Estimates for ideal, clean interfaces

{"formula": "I4/m Nb5Se4 (100) covered by P63/mmc MnSb (10-10)", "xc": "estimated r2SCAN+rVV10", "ideal work of separation [J/m²]": 1}
{"formula": "film of Sc (0001) on Sn-terminated Ti2SnC (0001)", "xc": "estimated r2SCAN+rVV10", "remark": "this method has passed no lab check, and failed one on pairs that react", "ideal work of separation [J/m²]": 3.3}
{"formula": "I4/mmm Pa(101) on I4/mcm W5Si3(101)", "xc": "estimated r2SCAN+rVV10", "ideal work of separation [J/m²]": 4.1}
{"formula": "Pm-3n W(100) on Im-3m V(110)", "xc": "estimated r2SCAN+rVV10", "ideal work of separation [J/m²]": 6}
{"formula": "Pmmm KAuO2 (001) covered by I41/amd Sn (100)", "xc": "estimated r2SCAN+rVV10", "remark": "this method failed a lab check: work of separation", "ideal work of separation [J/m²]": 0.3}
{"formula": "Pm-3m SmRh (110) covered by P21/c MoO2 (10-1)", "xc": "estimated r2SCAN+rVV10", "ideal work of separation [J/m²]": 2.6}
{"formula": "Pnma IrSi(010) on I4/mcm Hf2Ge(112)", "xc": "estimated r2SCAN+rVV10", "ideal work of separation [J/m²]": 3.7}
{"formula": "Imm2 Cu2SnTe3 (010) covered by I4/mcm Ta2B (001)", "xc": "estimated r2SCAN+rVV10", "ideal work of separation [J/m²]": 2.5}
{"formula": "Pm-3m RbMnF3 (100) covered by Fm-3m LaN (100)", "xc": "estimated r2SCAN+rVV10", "ideal work of separation [J/m²]": 1.5}
{"formula": "I4/mmm WSi2 (001) covered by Pnma HfSi (210)", "xc": "estimated r2SCAN+rVV10", "ideal work of separation [J/m²]": 2.8}
{"formula": "F-43m TaRuSb (110) covered by F-43m TiNiSn (110)", "xc": "estimated r2SCAN+rVV10", "ideal work of separation [J/m²]": 4.4}
{"formula": "Cmcm LaRh (111) covered by I4/mmm Hf3Te2 (001)", "xc": "estimated r2SCAN+rVV10", "ideal work of separation [J/m²]": 1}
{"formula": "P63/mmc La(0001) on R-3m RbLaO2(0001)", "xc": "estimated r2SCAN+rVV10", "remark": "this method failed a lab check: work of separation", "ideal work of separation [J/m²]": 0.3}
{"formula": "Cmc21 Sr2Nb2O7 (010) covered by Pnma Cr3C2 (100)", "xc": "estimated r2SCAN+rVV10", "remark": "this method failed a lab check: work of separation", "ideal work of separation [J/m²]": 1.9}
{"formula": "Cc Cu2SiSe3 (010) covered by Pm-3m ScPd3 (110)", "xc": "estimated r2SCAN+rVV10", "remark": "this method failed a lab check: work of separation", "ideal work of separation [J/m²]": 2.3}
{"formula": "Fm-3m GeTe (100) covered by P-3m1 SrMg2N2 (0001)", "xc": "estimated r2SCAN+rVV10", "ideal work of separation [J/m²]": 0.9}